{"compound": "non-crystalline Y2O3-doped ZrO2 (16.3 mol% Y2O3)", "method": "ML-r2SCAN with HSE06's shift", "remark": "a learned potential made the glass; this method failed a lab check", "estimated band gap energy by the Tauc method [eV]": 5.16}
{"compound": "non-crystalline As44In17Te39", "method": "ML-r2SCAN with HSE06's shift", "remark": "a learned potential made the glass; this method failed a lab check", "estimated band gap energy by the Tauc method [eV]": 0.71}
{"compound": "amorphous Ga51Y49 oxide", "method": "ML-r2SCAN with HSE06's shift", "remark": "a learned potential made the glass; this method failed a lab check", "estimated band gap energy by the Tauc method [eV]": 4.42}
{"compound": "non-crystalline La0.71Zn0.2Sr0.09OxNy (N/(N+O) = 0.41)", "method": "ML-r2SCAN with HSE06's shift", "remark": "a learned potential made the glass; this method failed a lab check", "estimated band gap energy by the Tauc method [eV]": 2.65}
{"compound": "non-crystalline SiO2-ZnO (38 mol% ZnO, balance SiO2)", "method": "ML-r2SCAN with HSE06's shift", "remark": "a learned potential made the glass; this method failed a lab check", "estimated band gap energy by the Tauc method [eV]": 4.47}
{"compound": "non-crystalline Sc6Se54Te40", "method": "ML-r2SCAN with HSE06's shift", "remark": "a learned potential made the glass; this method failed a lab check", "estimated band gap energy by the Tauc method [eV]": 0.81}
{"compound": "non-crystalline Si0.67Al0.33OxNy (N/(N+O) = 0.08)", "method": "ML-r2SCAN with HSE06's shift", "remark": "a learned potential made the glass; this method failed a lab check", "estimated band gap energy by the Tauc method [eV]": 6.22}
{"compound": "non-crystalline Si0.84Ti0.1Al0.06O1.97", "method": "ML-r2SCAN with HSE06's shift", "remark": "a learned potential made the glass; this method failed a lab check", "estimated band gap energy by the Tauc method [eV]": 4.92}
{"compound": "non-crystalline Ge44Sb25Te31", "method": "ML-r2SCAN with HSE06's shift", "remark": "a learned potential made the glass; this method failed a lab check", "estimated band gap energy by the Tauc method [eV]": 0.29}
{"compound": "non-crystalline Ti0.78Lu0.22O1.89", "method": "ML-r2SCAN with HSE06's shift", "remark": "a learned potential made the glass; this method failed a lab check", "estimated band gap energy by the Tauc method [eV]": 4.13}
{"compound": "amorphous Si12Se49S39", "method": "ML-r2SCAN with HSE06's shift", "remark": "a learned potential made the glass; this method failed a lab check", "estimated band gap energy by the Tauc method [eV]": 1.80}
{"compound": "amorphous Ge8W90S2", "method": "ML-r2SCAN with HSE06's shift", "remark": "a learned potential made the glass; this method failed a lab check", "estimated band gap energy by the Tauc method [eV]": 2.91}
{"compound": "amorphous Zr oxynitride with 32% N", "method": "ML-r2SCAN with HSE06's shift", "remark": "a learned potential made the glass; this method failed a lab check", "estimated band gap energy by the Tauc method [eV]": 3.29}
{"compound": "non-crystalline Ga0.49B0.33Y0.18O1.5", "method": "ML-r2SCAN with HSE06's shift", "remark": "a learned potential made the glass; this method failed a lab check", "estimated band gap energy by the Tauc method [eV]": 4.77}
{"compound": "non-crystalline Ta0.96La0.04O2.46", "method": "ML-r2SCAN with HSE06's shift", "remark": "a learned potential made the glass; this method failed a lab check", "estimated band gap energy by the Tauc method [eV]": 4.67}
{"compound": "non-crystalline Ag11Se44Si45", "method": "ML-r2SCAN with HSE06's shift", "remark": "a learned potential made the glass; this method failed a lab check", "estimated band gap energy by the Tauc method [eV]": 1.34}
{"compound": "non-crystalline HfO2-P2O5-MgO (22.6 mol% MgO and 13 mol% P2O5, balance HfO2)", "method": "ML-r2SCAN with HSE06's shift", "remark": "a learned potential made the glass; this method failed a lab check", "estimated band gap energy by the Tauc method [eV]": 5.87}
{"compound": "amorphous Hf78Sc16Al6 oxynitride with 33% N", "method": "ML-r2SCAN with HSE06's shift", "remark": "a learned potential made the glass; this method failed a lab check", "estimated band gap energy by the Tauc method [eV]": 3.61}
{"compound": "amorphous Fe74Te17Ta9 oxide", "method": "ML-r2SCAN with HSE06's shift", "remark": "a learned potential made the glass; this method failed a lab check", "estimated band gap energy by the Tauc method [eV]": 3.81}
{"compound": "non-crystalline Ta2O5-PbO (43.8 mol% PbO, balance Ta2O5)", "method": "ML-r2SCAN with HSE06's shift", "remark": "a learned potential made the glass; this method failed a lab check", "estimated band gap energy by the Tauc method [eV]": 4.27}
{"compound": "non-crystalline P0.79Al0.21OxNy (N/(N+O) = 0.3)", "method": "ML-r2SCAN with HSE06's shift", "remark": "a learned potential made the glass; this method failed a lab check", "estimated band gap energy by the Tauc method [eV]": 5.86}
{"compound": "amorphous Nb41Ti26Y17Si16 oxide", "method": "ML-r2SCAN with HSE06's shift", "remark": "a learned potential made the glass; this method failed a lab check", "estimated band gap energy by the Tauc method [eV]": 4.28}
{"compound": "amorphous Hf62Al27Ti11 oxide", "method": "ML-r2SCAN with HSE06's shift", "remark": "a learned potential made the glass; this method failed a lab check", "estimated band gap energy by the Tauc method [eV]": 4.34}
{"compound": "non-crystalline KOxNy (N/(N+O) = 0.46)", "method": "ML-r2SCAN with HSE06's shift", "remark": "a learned potential made the glass; this method failed a lab check", "estimated band gap energy by the Tauc method [eV]": 2.16}
{"compound": "non-crystalline La2O3-Ta2O5-WO3-Al2O3 (26.1 mol% Ta2O5, 26.1 mol% WO3 and 10.4 mol% Al2O3, balance La2O3)", "method": "ML-r2SCAN with HSE06's shift", "remark": "a learned potential made the glass; this method failed a lab check", "estimated band gap energy by the Tauc method [eV]": 4.62}
{"compound": "non-crystalline HfO2-ZnO-B2O3 (45.4 mol% ZnO and 3.1 mol% B2O3, balance HfO2)", "method": "ML-r2SCAN with HSE06's shift", "remark": "a learned potential made the glass; this method failed a lab check", "estimated band gap energy by the Tauc method [eV]": 4.56}
{"compound": "non-crystalline Ti0.69La0.23Al0.08OxNy (N/(N+O) = 0.5)", "method": "ML-r2SCAN with HSE06's shift", "remark": "a learned potential made the glass; this method failed a lab check", "estimated band gap energy by the Tauc method [eV]": 3.09}
{"compound": "non-crystalline Al2O3-SiO2-Ta2O5-HfO2 (21.5 mol% SiO2, 13.2 mol% HfO2 and 10.7 mol% Ta2O5, balance Al2O3)", "method": "ML-r2SCAN with HSE06's shift", "remark": "a learned potential made the glass; this method failed a lab check", "estimated band gap energy by the Tauc method [eV]": 5.25}
{"compound": "amorphous Zn18Ge24Se58", "method": "ML-r2SCAN with HSE06's shift", "remark": "a learned potential made the glass; this method failed a lab check", "estimated band gap energy by the Tauc method [eV]": 1.54}
{"compound": "amorphous Ca76Zr15Al9 oxide", "method": "ML-r2SCAN with HSE06's shift", "remark": "a learned potential made the glass; this method failed a lab check", "estimated band gap energy by the Tauc method [eV]": 4.92}
{"compound": "non-crystalline La58S25Se17", "method": "ML-r2SCAN with HSE06's shift", "remark": "a learned potential made the glass; this method failed a lab check", "estimated band gap energy by the Tauc method [eV]": 2.62}
{"compound": "non-crystalline Ca47In10Te43", "method": "ML-r2SCAN with HSE06's shift", "remark": "a learned potential made the glass; this method failed a lab check", "estimated band gap energy by the Tauc method [eV]": 2.08}